- orthorhombic PdHoGe in Pnma: ML-r²SCAN bulk modulus B_0 119 GPa
- a-Al2O3 covered by Mo3Si: ML-r²SCAN (remark: a learned potential made the glass; this method failed a lab check) EWF 4.03 eV
- monoclinic Sc15VO32 in Cm, (120)-oriented surface: ML-r²SCAN specific surface energy 0.95 J m-2
- monoclinic SrSb2O4 in C2/m, (101)-oriented surface, from the bulk band edges: ML-HSE06 ionization potential 5.81 eV
- Ba3Zr2Al8O19 in P1: ML-r²SCAN hole effective mass 9.9 m_0
- triclinic NiV4P6O24 in P-1: ML-r2SCAN+U (remark: without LO-TO splitting) highest Γ-point phonon frequency 1242 cm⁻¹
- rhombohedral Nb7Na7SO24 in R3: ML-r2SCANh ε(0) 28.1
- orthorhombic Cu2MgSiSe4 (110)/tetragonal In (110) junction: ML-r2SCAN+rVV10 (remark: this method failed a lab check) W_sep 0.53 J m-2
- GaN (0001) with a PdCoO2 overlayer: ML-r2SCAN with HSE06 band edges (remark: this method failed a lab check) Schottky barrier Φ_n 0.63 eV
- Ge0.5Si0.5/Ge0.3125Si0.6875, (001) orientation, at the in-plane lattice constant of Ge: ML-HSE06 with spin–orbit coupling (remark: this method failed a lab check) valence-band edge of Si0.5Ge0.5 above that of Si0.6875Ge0.3125 0.08 eV
- tetragonal RhHg2CaBO2N in P4/nmm: ML-r2SCAN+rVV10 predicted band gap 0.00 eV
- cubic GaTlFr2F6 in Fm-3m, F diffusion via vacancies, ion charge: 2, path: the easiest: ML-HSE06 on a learned potential's paths migration barrier 0.26 eV
- a-Al0.8Lu0.2O1.5 in contact with monolayer MoS2: ML-r2SCAN with hybrid band edges (remark: a learned potential made the glass; this method failed a lab check) electron barrier height 2.49 eV
- P4/mmm CoPt(100) on R-3m TlBiS2(0001): ML-r2SCAN+rVV10 with HSE06 band edges (remark: this method failed a lab check) Schottky barrier Φ_n -0.36 eV
- tetragonal BiCaO2At in I4mm, (112)-oriented surface: ML-r²SCAN ionization potential 5.25 eV
- tetragonal SrNb4O6 (001)/HfO2 (100) (Pca2_1) stack: ML-r2SCAN+rVV10 with HSE06 band edges (remark: this method failed a lab check) Schottky barrier Φ_n 1.64 eV